Estimates for ideal, clean interfaces

Rh(110)/NbAs2(20-1) stack
functional: estimated r2SCAN+rVV10
ideal work of separation (W_sep): 3.8 J/m²

ScPt(110)/PdSi(111) stack
functional: estimated r2SCAN+rVV10
ideal work of separation (W_sep): 2.74 J/m²

Ba3P2O8(01-15)/BaO2(110) stack
functional: estimated r2SCAN+rVV10
ideal work of separation (W_sep): 0.73 J/m²

Nb3Ge(110)/KPrS2(10-14) stack
functional: estimated r2SCAN+rVV10
remark: this method failed a lab check: work of separation
ideal work of separation (W_sep): 1.42 J/m²

Pt5Se4(001)/Ti5Si4(101) stack
functional: estimated r2SCAN+rVV10
ideal work of separation (W_sep): 2.55 J/m²

C2/m NbAs2(001) on P42/mnm MoO2(100)
functional: estimated r2SCAN+rVV10
ideal work of separation (W_sep): 2.1 J/m²

cubic GeTe(100)/GaSb(110) stack
functional: estimated r2SCAN+rVV10
ideal work of separation (W_sep): 0.6 J/m²

MgAu(110)/PdGe(101) stack
functional: estimated r2SCAN+rVV10
ideal work of separation (W_sep): 2.05 J/m²